In place of calculations or measurements, all entries below give a machine-learned model's estimate of what the named method would yield. Some random noise has been added.

The ML-estimated HSE06 functional places the neutral complex binding energy for the nearest-neighbour pair of an interstitial Pd atom and one F atom in an interstitial position in wurtzite GaN at 3.3 eV.
As for Cd on the Hf sublattice with interstitial C as its nearest neighbour in HfZrO4 (Pc) (remark: all defects neutral), the binding energy with ML-estimated HSE06 comes out at 2.9 eV.
Note that the ML-estimated HSE06 pair dissociation energy (energy needed to split the neutral pair into isolated neutral defects) for a pair of adjacent defects in SiC (F-43m) comprising O substituting for C and the Pt-on-Si substitution is about 3.26 eV.
Density functional theory with ML-estimated HSE06 puts the pairwise binding energy for the nearest-neighbour pair of one Cl atom in place of a host O atom and the O monovacancy in Si2N2O (remark: all defects neutral) at about 1.3 eV.
ML-estimated HSE06 puts the complex binding energy (sum of the two neutral formation energies minus that of the neutral pair) for a single Na atom replacing Te as a nearest neighbour of an added Au atom on top of the layer in monolayer MoTe2 at 1.5 eV.
As for Si at a site normally held by P in the first coordination shell of the Ti interstitial in zinc-blende InP, the neutral-pair binding energy with ML-estimated HSE06 comes out at 1.9 eV.
We report the ML-estimated HSE06 neutral complex binding energy for the Ca_Mo substitutional defect immediately neighbouring substitutional C on the Mo site in bulk 2H-MoS2 as about 1.15 eV.
